Rough figures, taken from calculations and perturbed at random

{"formula": "NiSi2", "sg": "Fm-3m, no. 225", "case": "diffusion of the Zr_Ni-V_Ni complex, fluorite-type", "xc": "approximate r²SCAN", "remark": "In r2SCAN the search met a form with two or more host atoms on other elements' sites, 2.4 eV under the path's top; The r2SCAN search in 96 sites also met a path whose top is at only about 3.2 eV", "migration barrier (at least along [0 1 1]) [eV]": 3.81}
{"formula": "CaF2", "sg": "Fm-3m, no. 225", "case": "Cu_i diffusion, fluorite-type, singly positive", "xc": "approximate HSE", "migration barrier (in all three dimensions) [eV]": 1.22}
{"formula": "MgO", "sg": "Fm-3m", "case": "Cr migration by the interstitial mechanism, rock-salt, charge +3, unpaired electrons: 3", "xc": "approximate r²SCAN", "remark": "1 of the search's elastic bands or relaxations gave no result, which could hide a lower path; In r2SCAN a form with the displaced host atom further from the guest, or the host further rearranged, lies up to 0.8 eV below the lowest compact form", "migration barrier (in all three dimensions) [eV]": 1.89}
{"formula": "Al2O3", "sg": "R-3c", "case": "Li migration by the interstitial mechanism, corundum, charge +1", "xc": "approximate r²SCAN", "migration barrier (within the (0 0 1) plane) [eV]": 2.59}
{"formula": "BeO", "sg": "P63mc", "case": "Cr migration by the interstitial mechanism, wurtzite, charge +3, unpaired electrons: 3", "xc": "approximate HSE", "migration barrier (within the (0 0 1) plane) [eV]": 1.52}